Estimates for ideal, clean interfaces

ML-estimated r2SCAN+rVV10 gives the MoSi₂ (001)/Li₃Sb (100) interface (remark: this method failed a lab check: work of separation) a work of separation of 1.59 J/m².